All values below are estimates from a machine-learned model of what the named method would give, not calculations or measurements. Some random noise has been added.

In the case of Ga substituting for Si in the interfacial region of NiAl/Si(110) (remark: an idealized interface), the segregation energy from ML-r2SCAN is -0.8 eV.
Going by ML-HSE06, the defect-defect binding energy for a single Pd interstitial next to the Bi_O substitutional defect in Al2O3 (R-3c) (remark: all defects neutral) should be 5.37 eV.
Next is a pair of adjacent defects in germanium comprising interstitial C and As occupying one Ge site, where ML-HSE06 puts the binding energy (energy released when two neutral defects form a neutral pair) at 1.6 eV.
Result for the first-neighbour pair formed by a single N atom replacing Ge and Zr on a host lattice site in Ge (Fd-3m), ML-HSE06 level, pair binding energy (neutral charge states, negative if unbound): about 2.7 eV.
